Estimates from a network trained on simulations for real and hypothetical materials (not first-principles results):

amorphous Al67Ge27Sc6 oxide was studied in ML-DFT (r2SCAN) (remark: a learned potential made the glass), where its estimated band gap Eg including band-tail states equals 3.87 eV.

glassy Si0.69Sr0.19Ti0.12O1.601N0.139 was studied in ML-hybrid DFT (HSE06) (remark: a learned potential made the glass), where its estimated band gap Eg including band-tail states equals 3.95 eV.

Within ML-r²SCAN+D3, amorphous Ge42Si7S51 (remark: a learned potential made the glass) is found to have an estimated gap without tail states of 1.76 eV.

glassy Si0.9Al0.06Sc0.04O1.37N0.386 was studied in ML-hybrid DFT (HSE06) (remark: a learned potential made the glass), where its estimated band gap Eg including band-tail states equals 4.64 eV.